Estimates for ideal, clean interfaces

Q: What does estimated r2SCAN+rVV10 give for ZnSe(110) with a RuB$_{2}$(110) overlayer (remark: this method failed a lab check: work of separation)?
A: The separation work is 1.33 J m-2.